In place of calculations or measurements, all entries below give a machine-learned model's estimate of what the named method would yield. Some random noise has been added.

What does ML-HSE06 give for the association energy (energy released on pairing, with all species neutral) of Co at an interstitial site next to Si on the O sublattice in quartz-type GeO2? about 4.6 eV.
For rock salt-type MgO(001) coated with Bi(0001), with a sheet density of 2.8e14 S atoms per cm² at the boundary (remark: this method failed a lab check: a work of adhesion's change between two substrates), ML-r2SCAN+rVV10 gives the relaxed separation work (lower of the values for leaving the impurity on the film or on the substrate) as about 0.6 J/m².
For a system consisting of an overlayer of La(111) on MnP-type PdSi(011) with F at a coverage of 1.30 ML at the buried interface (remark: not checked against measurements), the ML-r2SCAN relaxed separation energy per unit area is 1.92 J/m2.
The ML-HSE06 data give the defect binding energy (pair and separate parts all uncharged, positive means bound) for the Mg-on-C substitution next to the vanadium interstitial in C as about 7.13 eV.
In the case of an interstitial Sc atom at the interface of Ge(001) with an overlayer of Ca5Ge3 (remark: an idealized interface), the segregation energy (minimum dopant energy over interface sites minus its energy within the semiconductor) from ML-r2SCAN is -1.28 eV.
This section concerns the amorphous Ho0.7Si0.3O1.41N0.16/Ge(001) interface with the F_i defect (remark: an idealized interface; a learned potential made the glass), whose segregation energy in ML-r2SCAN is -2.1 eV.
Checked the ML-r2SCAN interfacial segregation energy for B on a host lattice site placed at the NbCr2-on-Si(111) interface (remark: an idealized interface) and got -1.17 eV.
This section concerns a substitutional C atom at the interface that Ge(111) forms with Pt (remark: an idealized interface), whose dopant segregation energy (best interface site relative to the semiconductor interior, negative if the interface is preferred) in ML-r2SCAN is -0.9 eV.
Checked the ML-HSE06 pair binding energy for a pair of adjacent defects in Ga2O3 (C2/m) comprising an interstitial Zr atom and the N-on-O substitution (remark: all defects neutral) and got about 4.0 eV.
The ML-r2SCAN result for the best-site segregation energy (interface minus semiconductor interior) of a single Mo interstitial at the junction of WNi4 (relaxed from COD 1523560) and Si(111) (remark: an idealized interface) is -2.3 eV.
The entry for a dopant-vacancy complex of composition P2V in germanium with an interstitial W atom attached records the ML-HSE06 interstitial binding energy (relative to the existing neutral cluster and a distant neutral interstitial, positive if bound) as 3.6 eV.
For one Pt atom in an interstitial position adjacent to the Sb_As substitutional defect in In0.5Ga0.5As, with In and Ga in alternate (001) planes (the real alloy is mostly random), the pair binding energy (neutral charge states, negative if unbound) at the ML-HSE06 level of theory is 0.7 eV.
Density functional theory with ML-r2SCAN puts the relaxed adhesion energy (work per area to split the interface, minimized over which surface keeps the impurity) for In(101) on Al-ended Ta2AlC(0001) (211 MAX structure) with B impurities at 1.2e15 cm⁻² trapped beneath the film (remark: not checked against measurements) at about 0.54 J/m².
For a system consisting of the 1NN complex of Pt at a site normally held by Ga with an interstitial Ta atom in InGaAs2 (P-4m2) (remark: all defects neutral), the ML-HSE06 defect-defect binding energy is about 1.71 eV.
For the relaxed work of separation (impurity left on the energetically preferred surface) of the Os(0001)/ε-TaN-type TaN(10-11) stack with Cl impurities at 6.3e14 cm⁻² between the layers (remark: this method has passed no lab check, and failed one on pairs that react), ML-r2SCAN+rVV10 yields 0.54 J/m².
The interface segregation energy (lowest-energy interface site minus semiconductor bulk site) obtained with ML-r2SCAN for the WSi2/Ge(001) heterointerface hosting In occupying one Ge site (remark: an idealized interface) is -0.9 eV.
What does ML-r2SCAN give for the relaxed interfacial work of separation of In(101) on SrO(001) (rock salt structure) with Mg impurities at 1.3e15 cm⁻² trapped beneath the film (remark: not checked against measurements)? 0.8 J/m².
If ML-HSE06 is used for SiGe, ordered as zinc blende (the real alloy is random) with Ba occupying one Ge site sitting right next to one Be atom in place of a host Ge atom (remark: all defects neutral), the resulting pairwise binding energy is about 1.2 eV.
